Properties predicted by machine learning:

Crystal, Symmetry, System, Functional, Surface formation energy [J/m²]
rhombohedral Ti6Tc7Mn, R-3, (10-11) surface plane, ML-r²SCAN, 2.84
tetragonal Gd2Pd2Cd, P4/mbm, (301) surface plane, ML-r²SCAN, 1.14
tetragonal CrNi14Pt, P4/mmm, (101) surface plane, ML-r²SCAN, 2.33
cubic Tb4Rh7Ge6, Im-3m, (110) surface plane, ML-r²SCAN, 1.72
Li4VTe4, P-421c, (111) surface, ML-r²SCAN, 0.24
Cu3NiS4, I-42m, (110) surface, ML-r²SCAN, 0.60
BaPdAl2, Cmcm, (110) surface, ML-r²SCAN, 0.82
CaPdCd, Pnma, (112) surface, ML-r²SCAN, 0.86